Predictions of a model fitted to DFT for known or invented materials (not simulated directly).

ML-r2SCAN+rVV10 predicts that Ag₂SeO₄(111) (Fddd) on top of CaSe(100) (Fm-3m), coincidence cell 2 has a d_min (film–substrate) of 2.3 Å.